C21H15ClO2S [P-1, no. 2] by ML-r2SCAN+rVV10 → predicted band gap 2.75 eV
PbCa3Se3S [Pm-3m, no. 221] by ML-r2SCAN and r2SCAN+rVV10 → static dielectric constant 34.7
amorphous Fe65In19Ti16 oxide by ML-r2SCAN+rVV10 (remark: a learned potential made the glass) → density 5.39 g/cm³
cubic Ge(100) on top of tetragonal CaO2(001) by ML-r2SCAN+rVV10 (remark: this method failed a lab check) → work of separation 2.35 J/m²